Surrogate-model predictions

* MgO (space group Fm-3m), Hf–N defect pair (Hf_Mg–N_O): surrogate HSE06 (remark: shallow levels aren't counted) (0/1+) CTL above the VBM 5.98 eV
* rhombohedral YOF (space group R-3m), Ca diffusing interstitially, 2+ charge state: surrogate HSE06 migration barrier 1.85 eV
* anatase TiO2 (space group I41/amd), B on Ti's site next to Li on Ti's site: estimated HSE06 pair binding energy ((B_Ti-Li_Ti)• from B_Ti× + Li_Ti•, energy released on pairing) 1.09 eV
* beta-Ga2O3, Mo–vacancy defect pair (Mo_Ga–Vac_O): ML-predicted HSE06 (remark: shallow levels aren't counted) (0/1+) CTL above the VBM 3.04 eV
* diamond-cubic Ge, Ga–Zn defect pair (Ga_Ge–Zn_Ge): ML-predicted HSE06 pair binding energy ((Ga_Ge-Zn_Ge)′ from Ga_Ge′ + Zn_Ge′′ + 2 h⁺, energy released on pairing) -0.11 eV
* alpha-Al2O3 (space group R-3c), Hf–Cu defect pair (Hf_Al–Cu_i): ML-HSE06 pair binding energy ((Hf_Al-Cu_i)′ from Hf_Al× + Cu_i′, energy released on pairing) 1.84 eV
* diamond cubic Si, Cr–Li defect pair (Cr_i–Li_i): ML-predicted HSE06 pair binding energy (neutral defects, energy released on pairing) 0.34 eV
* cubic Y2O3 (space group Ia-3), Zn–Ni defect pair (Zn_Y–Ni_i): estimated HSE06 (remark: shallow levels aren't counted) (0/1+) CTL above the VBM 2.3 eV
* α-quartz SiO2 (space group P3221), C–Sc defect pair (C_Si–Sc_Si): ML-predicted HSE06 pair binding energy ((C_Si-Sc_Si)′ from C_Si× + Sc_Si′, energy released on pairing) 0.73 eV
* monoclinic HfO2, I–Zr defect pair (I_O–Zr_Hf): ML-predicted HSE06 (remark: shallow levels aren't counted) (1+/3+) CTL above the VBM 1.12 eV
* BN (space group F-43m), Fe on B's site next to Sr on B's site: surrogate HSE06 (remark: shallow levels aren't counted) acceptor ionization energy (1-/0) 2.18 eV
* zircon-type HfSiO4, Cl–F defect pair (Cl_O–F_O): ML-estimated HSE06 pair binding energy (Fermi level in the middle of the gap, energy released on pairing) -0.1 eV